# Estimates from a network trained on simulations (not first-principles results)

| compound | symmetry | system | method | remark | result |
|---|---|---|---|---|---|
| chalcopyrite copper aluminium ditelluride | - | substitutional Si on the Al site | ML-HSE06 | further charges may be stable | trap level Et − Ev (0/-1) 1.33 eV |
| Y4SiAs2Se | #10 | neutral As vacancy, As-rich chemical potentials | ML-r2SCAN+rVV10 | - | E_form 3.98 eV |
| amorphous Si55Y33Sc6Al6 oxide | - | - | ML-r²SCAN | a learned potential made the glass | formation energy per atom -3.27 eV atom⁻¹ |
| ZnP4 | P41212 | C on P's site | ML-HSE06 | further charges may be stable | trap level Et − Ev (0/-1) 0.30 eV |